This document contains no calculations or measurements, only machine-learned estimates of what each named method would give. Some random noise has been added.

In the surrogate HSE06 hybrid DFT description of a nearest-neighbor Zn_i–N_i pair in monoclinic ZrHfO4 (Pc, no. 7, long-range-ordered alloy), the pair binding energy (energy cost of separating the pair) for neutral defects is 4.22 eV.
The surrogate HSE06 hybrid DFT number for the association energy (positive = bound) for neutral defects of a nearest-neighbor Nb<sub>i</sub>–S<sub>N</sub> pair in β-Si<sub>3</sub>N<sub>4</sub> is about 0.1 eV.
The E_b for neutral defects (positive if bound) that surrogate HSE06 hybrid DFT assigns to a complex of an As-for-O substitution and Au at an interstitial site (As(O)–Au(i)) in rutile stannic oxide is 1.12 eV.
With the surrogate HSE06 hybrid DFT functional, the defect-pair binding energy (all species neutral, positive for attraction) for the S adatom and an extra Ta atom on the monolayer side by side in 1L-MoSe2 works out to about 2.1 eV.
System: the Nᵢ–Cd_Be complex in wurtzite BeO (P6₃mc); functional: surrogate HSE06 hybrid DFT; binding energy (positive if they attract) (between neutral defects): about 1.1 eV.
This section concerns substitutional Na on the Al site neighboring a vanadium interstitial in theta-aluminium oxide, whose pair binding energy (energy cost of separating the pair) for neutral defects in surrogate HSE06 hybrid DFT is about 8.4 eV.
